Rough figures, taken from calculations and perturbed at random

monoclinic HfO2, complex formed by substitutional tantalum on the hafnium site and substitutional strontium on the hafnium site (TaHf–SrHf) by approximate HSE06 → triple acceptor level (2−/3−) above Ev 5.15 eV
Si, boron interstitial migration, 1+ charge state by approximate r2SCAN → ΔEm for 3D migration 0.79 eV
ZrHfO4 (Pc), complex formed by a missing oxygen atom and substitutional nitrogen on the oxygen site (VO–NO), ordered alloy structure by approximate HSE06 (remark: a level of N_O–v_O may be missing) → E_bind (> 0 is attractive) for (N(O)-V(O)) (q = -1) formed from N(O) (q = -1) + V(O) (q = 0) 0.2 eV
AlN, complex formed by a native nitrogen interstitial and substitutional gallium on the aluminum site (N(i)–Ga(Al)) by approximate HSE06 → E_bind (> 0 is attractive) for (Ga(Al)-N(i)) (q = -3) formed from Ga(Al) (q = 0) + N(i) (q = -3) 0.32 eV
bixbyite In2O3, complex formed by a native oxygen interstitial and substitutional molybdenum on the indium site (O(i)–Mo(In)) by approximate HSE06 → E_bind (> 0 is attractive) for Fermi level at the host's own trapped hole's level -0.59 eV
α-Al2O3, complex formed by substitutional zinc on the aluminum site and substitutional silicon on the aluminum site (ZnAl–SiAl) by approximate HSE06 → E_bind (> 0 is attractive) for neutral pair from neutral constituents 7.61 eV
monoclinic ZrO2, complex formed by a native oxygen interstitial and substitutional chlorine on the oxygen site (O(i)–Cl(O)) by approximate HSE06 (remark: Cl_O–O_i(+5) has rearranged away from the named sites; the host may rearrange around Cl_O–O_i(+5); Cl_O–O_i(+5) may not be converged; Cl_O–O_i(+3) has rearranged away from the named sites) → transition level (5+/3+) below Ec 4.42 eV
GaN, complex formed by substitutional oxygen on the nitrogen site and substitutional aluminum on the gallium site (ON–AlGa) by approximate HSE06 → E_bind (> 0 is attractive) for n-type limit, EF = Ec -0.24 eV